amorphous In2O3-TeO2-Al2O3-SnO2 (molar ratio 41.4:45.1:9:4.5)
functional: ML-r2SCAN+rVV10
remark: a learned potential made the glass
density: 6.06 g/cm³

amorphous Si56La44 oxide
functional: ML-r2SCAN+rVV10
remark: a learned potential made the glass
density: 4.40 g/cm³

amorphous La49Hf30Y21 oxynitride with 25% N
functional: ML-r2SCAN+rVV10
remark: a learned potential made the glass
density: 6.90 g/cm³

amorphous Nb2O5-Bi2O3-GeO2-WO3 (molar ratio 48.4:15.6:19.7:16.4)
functional: ML-r2SCAN+rVV10
remark: a learned potential made the glass
density: 5.13 g/cm³

amorphous As59Si35Ga6 oxide
functional: ML-r2SCAN+rVV10
remark: a learned potential made the glass
density: 3.42 g/cm³

amorphous Si0.75Sr0.15Hf0.1O0.43N0.95
functional: ML-r2SCAN+rVV10
remark: a learned potential made the glass
density: 3.90 g/cm³

Co69B22Si5P4 glass
functional: ML-r2SCAN
remark: a learned potential made the glass
density: 7.90 g/cm³

amorphous Ge29Si29B25S17
functional: ML-r2SCAN+rVV10
remark: a learned potential made the glass
density: 3.86 g/cm³

amorphous Ta76Nb18Zr6 oxide
functional: ML-r2SCAN+rVV10
remark: a learned potential made the glass
density: 6.77 g/cm³

amorphous Zn13Se75Te12
functional: ML-r2SCAN+rVV10
remark: a learned potential made the glass
density: 4.61 g/cm³

amorphous La71Mg29 oxide
functional: ML-r2SCAN+rVV10
remark: a learned potential made the glass
density: 5.65 g/cm³

amorphous Se67S19Sb14
functional: ML-r2SCAN+rVV10
remark: a learned potential made the glass
density: 4.19 g/cm³

Fe51Co30B19 glass
functional: ML-r2SCAN
remark: a learned potential made the glass
density: 7.73 g/cm³

amorphous Ge44Se44Sb12
functional: ML-r2SCAN+rVV10
remark: a learned potential made the glass
density: 4.98 g/cm³

amorphous Zr18Si41Te41
functional: ML-r2SCAN+rVV10
remark: a learned potential made the glass
density: 4.55 g/cm³

amorphous Hf0.56Zr0.44O0.43N1.05
functional: ML-r2SCAN+rVV10
remark: a learned potential made the glass
density: 8.16 g/cm³

amorphous Si0.73B0.22Zr0.05O1.62N0.18
functional: ML-r2SCAN+rVV10
remark: a learned potential made the glass
density: 2.34 g/cm³

amorphous Sr49B31Y20 oxide
functional: ML-r2SCAN+rVV10
remark: a learned potential made the glass
density: 4.17 g/cm³

amorphous Ge65W35
functional: ML-r2SCAN
remark: a learned potential made the glass
density: 10.49 g/cm³

amorphous As69Ge18Se13
functional: ML-r2SCAN+rVV10
remark: a learned potential made the glass
density: 4.81 g/cm³

amorphous Te65Ge21P10S4
functional: ML-r2SCAN+rVV10
remark: a learned potential made the glass
density: 5.14 g/cm³

amorphous MgO-doped In2O3 (13.1 mol% MgO)
functional: ML-r2SCAN+rVV10
remark: a learned potential made the glass
density: 6.71 g/cm³

amorphous SiO2-MgO-B2O3 (molar ratio 74.2:18.3:7.5)
functional: ML-r2SCAN+rVV10
remark: a learned potential made the glass
density: 2.31 g/cm³

amorphous Si0.64Al0.36O0.91N0.61
functional: ML-r2SCAN+rVV10
remark: a learned potential made the glass
density: 2.86 g/cm³